K2P4S [P-1] | ML-DFT-HSE06 | estimated band gap 2.46 eV
BrSc2RhO6 [R3] | ML-DFT-HSE06 | estimated band gap 2.42 eV